Ta(110) bonded to trigonal boria-type B2O3(01−11) was studied in ML-r2SCAN+rVV10 with HSE06 band edges, where its ΦBn equals 3.28 eV.
Within ML-r2SCAN+rVV10 with HSE06 band edges, Cr(110) on Si-ended La2SiO5(010) (X1 oxyorthosilicate structure) is found to have a ΦBn of 1.84 eV.
Pt3Sn(111) bonded to orthorhombic perovskite-type YAlO3(100) was studied in ML-r2SCAN+rVV10 with HSE06 band edges, where its ΦBn equals 3.87 eV.
Within ML-r2SCAN+rVV10 with HSE06 band edges, Ga(010) bonded to lithium metasilicate-type Li2SiO3(100) is found to have a ΦBn of 4.09 eV.
Within ML-r2SCAN+rVV10 with HSE06 band edges, Re(0001) bonded to matlockite-type LaOCl(001) is found to have a ΦBn of 1.70 eV.
Within ML-r2SCAN+rVV10 with HSE06 band edges, NiAl(110) bonded to BaO-terminated cubic perovskite-type BaTiO3(001) is found to have a ΦBn of 0.48 eV.
Mo(110) bonded to spinel-type ZnGa2O4(001) was studied in ML-r2SCAN+rVV10 with HSE06 band edges, where its ΦBn equals 0.58 eV.
NiAl(110) bonded to rock salt-type NaF(001) was studied in ML-r2SCAN+rVV10 with HSE06 band edges, where its ΦBn equals 3.32 eV.
Within ML-r2SCAN+rVV10 with HSE06 band edges, Al(111) bonded to SrO-terminated cubic perovskite-type SrTiO3(001) is found to have a ΦBn of 0.09 eV.
Rh(111) bonded to orthorhombic perovskite-type CaTiO3(100) was studied in ML-r2SCAN+rVV10 with HSE06 band edges, where its ΦBn equals 0.44 eV.
Within ML-r2SCAN+rVV10 with HSE06 band edges, Zr(0001) bonded to scheelite-type PbWO4(001) is found to have a ΦBn of 1.13 eV.
Ga(010) bonded to antifluorite-type Li2O(111) was studied in ML-r2SCAN+rVV10 with HSE06 band edges, where its ΦBn equals 5.30 eV.